{"formula": "Au₃Ag₂Ti₄", "sg": "P6₃/mmc", "case": "pair of Au_Ti and Ti_Au antisite defects, charge: 0", "xc": "ML-DFT-r2SCAN", "energy to exchange two nearby atoms [eV]": 0.92}
{"formula": "CoMnY₂Si₂", "sg": "P4̄m2", "case": "pair of Co_Si and Si_Co antisite defects, charge: 0", "xc": "ML-DFT-r2SCAN", "energy to exchange two nearby atoms [eV]": 1.96}
{"formula": "LaBiO3", "sg": "P21/c", "case": "Bi and La on each other's sites, charge: 0", "xc": "ML-DFT-r2SCAN", "energy to exchange two nearby atoms [eV]": 0.73}
{"formula": "FeCaLiN₂", "sg": "P2₁/c", "case": "pair of Ca_Fe and Fe_Ca antisite defects, charge: 0", "xc": "ML-DFT-r2SCAN", "energy to exchange two nearby atoms [eV]": 3.55}
{"formula": "Cd₂GeP₄", "sg": "Pnma", "case": "pair of Cd_Ge and Ge_Cd antisite defects, charge: 0", "xc": "ML-DFT-r2SCAN", "energy to exchange two nearby atoms [eV]": 1.89}
{"formula": "Zr3FeIr2", "sg": "P3m1", "case": "Fe and Ir on each other's sites, charge: 0", "xc": "ML-DFT-r2SCAN", "energy to exchange two nearby atoms [eV]": -0.17}
{"formula": "AuCuLaGe₂", "sg": "I4̄m2", "case": "pair of Au_Ge and Ge_Au antisite defects, charge: 0", "xc": "ML-DFT-r2SCAN", "energy to exchange two nearby atoms [eV]": 0.62}
{"formula": "BeB₂C₄", "sg": "Cm", "case": "pair of C_Be and Be_C antisite defects, charge: 0", "xc": "ML-DFT-r2SCAN", "energy to exchange two nearby atoms [eV]": 3.32}
{"formula": "AlNb₈SbAs₂", "sg": "P1", "case": "pair of Sb_Nb and Nb_Sb antisite defects, charge: 0", "xc": "ML-DFT-r2SCAN", "energy to exchange two nearby atoms [eV]": 1.94}
{"formula": "BiSeO₄", "sg": "P1̄", "case": "pair of Bi_Se and Se_Bi antisite defects, charge: 0", "xc": "ML-DFT-r2SCAN", "energy to exchange two nearby atoms [eV]": 1.80}
{"formula": "ordered GaSb₀.₆As₀.₄", "sg": "P6₃mc", "case": "pair of Ga_Sb and Sb_Ga antisite defects, charge: 0", "xc": "ML-DFT-r2SCAN", "energy to exchange two nearby atoms [eV]": 0.93}
{"formula": "PdCuSbSe₃", "sg": "P2₁2₁2₁", "case": "pair of Pd_Cu and Cu_Pd antisite defects, charge: 0", "xc": "ML-DFT-r2SCAN", "energy to exchange two nearby atoms [eV]": 1.03}
{"formula": "CuTi₂Zr₉Po₄S₁₂", "sg": "Pm3̄m", "case": "pair of Cu_Ti and Ti_Cu antisite defects, charge: 0", "xc": "ML-DFT-r2SCAN", "energy to exchange two nearby atoms [eV]": 1.26}
{"formula": "Y4Mn7CuSb4C4", "sg": "Cmc21", "case": "Mn and Sb on each other's sites, charge: 0", "xc": "ML-DFT-r2SCAN", "energy to exchange two nearby atoms [eV]": 2.45}
{"formula": "BiIn₈As₇", "sg": "F4̄3m", "case": "pair of As_Bi and Bi_As antisite defects, charge: 0", "xc": "ML-DFT-r2SCAN", "energy to exchange two nearby atoms [eV]": -0.28}
{"formula": "BeP₂", "sg": "P2₁/c", "case": "pair of P_Be and Be_P antisite defects, charge: 0", "xc": "ML-DFT-r2SCAN", "energy to exchange two nearby atoms [eV]": 2.92}
{"formula": "NiPt₃", "sg": "Pm3̄n", "case": "pair of Ni_Pt and Pt_Ni antisite defects, charge: 0", "xc": "ML-DFT-r2SCAN", "energy to exchange two nearby atoms [eV]": 0.29}
{"formula": "AuPd₂Er₅", "sg": "P2₁/m", "case": "pair of Pd_Au and Au_Pd antisite defects, charge: 0", "xc": "ML-DFT-r2SCAN", "energy to exchange two nearby atoms [eV]": 0.18}
{"formula": "Hf₆ON", "sg": "R32", "case": "pair of N_O and O_N antisite defects, charge: 0", "xc": "ML-DFT-r2SCAN", "energy to exchange two nearby atoms [eV]": -0.07}
{"formula": "Pr3Bi6Sc5", "sg": "Pmmn", "case": "Bi and Sc on each other's sites, charge: 0", "xc": "ML-DFT-r2SCAN", "energy to exchange two nearby atoms [eV]": 3.33}
{"formula": "Co₉Fe₂In₄Al₃", "sg": "R3̄m", "case": "pair of Al_In and In_Al antisite defects, charge: 0", "xc": "ML-DFT-r2SCAN", "energy to exchange two nearby atoms [eV]": -0.10}
{"formula": "ZnFe", "sg": "Pm3̄m", "case": "pair of Zn_Fe and Fe_Zn antisite defects, charge: 0", "xc": "ML-DFT-r2SCAN", "energy to exchange two nearby atoms [eV]": 0.38}
{"formula": "Al₃NbSe₄O₃", "sg": "C2", "case": "pair of Al_Nb and Nb_Al antisite defects, charge: 0", "xc": "ML-DFT-r2SCAN", "energy to exchange two nearby atoms [eV]": 1.80}
{"formula": "NiSi", "sg": "Pm-3m", "case": "Ni and Si on each other's sites, charge: 0", "xc": "ML-DFT-r2SCAN", "energy to exchange two nearby atoms [eV]": 0.80}
{"formula": "Bi₃SbSe₇", "sg": "P1̄", "case": "pair of Bi_Sb and Sb_Bi antisite defects, charge: 0", "xc": "ML-DFT-r2SCAN", "energy to exchange two nearby atoms [eV]": -0.01}
{"formula": "Mo₃Fe₂Na₄O₁₄", "sg": "R3m", "case": "pair of Fe_Na and Na_Fe antisite defects, charge: 0", "xc": "ML-r²SCAN+U", "energy to exchange two nearby atoms [eV]": 1.58}
{"formula": "CrWO₆", "sg": "Amm2", "case": "pair of Cr_W and W_Cr antisite defects, charge: 0", "xc": "ML-DFT-r2SCAN", "energy to exchange two nearby atoms [eV]": 1.12}
{"formula": "YNi", "sg": "Pm3̄m", "case": "pair of Y_Ni and Ni_Y antisite defects, charge: 0", "xc": "ML-DFT-r2SCAN", "energy to exchange two nearby atoms [eV]": 3.40}
{"formula": "SnCrSe₄", "sg": "C2/m", "case": "pair of Sn_Cr and Cr_Sn antisite defects, charge: 0", "xc": "ML-DFT-r2SCAN", "energy to exchange two nearby atoms [eV]": 0.30}
{"formula": "ordered Cd₀.₈Zn₀.₂Te", "sg": "R3m", "case": "pair of Cd_Zn and Zn_Cd antisite defects, charge: 0", "xc": "ML-r²SCAN+rVV10", "energy to exchange two nearby atoms [eV]": -0.13}
{"formula": "CdP₂", "sg": "I4₁22", "case": "pair of P_Cd and Cd_P antisite defects, charge: 0", "xc": "ML-r²SCAN+rVV10", "energy to exchange two nearby atoms [eV]": 2.79}
{"formula": "CoTi₁₃Si₇Se₉", "sg": "I4̄m2", "case": "pair of Si_Se and Se_Si antisite defects, charge: 0", "xc": "ML-r²SCAN+rVV10", "energy to exchange two nearby atoms [eV]": 1.26}